Estimated by a model fitted to DFT

Calculations on CuPd(110) bonded to diamond-structured C(001) with ML-predicted r2SCAN+rVV10 (remark: this method failed its lab check) yield a work of separation of 3.25 J/m².
With ML-predicted r2SCAN+rVV10, we obtain for tetragonal Si3Ge(210) [diamond structure (310)] covered by orthorhombic IrGe(001) (remark: this method failed a lab check: work of separation) a work of separation of 2.62 J/m².
With ML-predicted r2SCAN+rVV10, we obtain for PuBr3-type DyCl3(010) covered by tetragonal TaAs(103) (remark: this method failed a lab check: work of separation) a work of separation of 0.22 J/m².
With ML-predicted r2SCAN+rVV10, we obtain for Pm-3m PdCu3(100) on Ibam Na3AgO2(001) (remark: this method failed a lab check: work of separation) a work of separation of 0.95 J/m².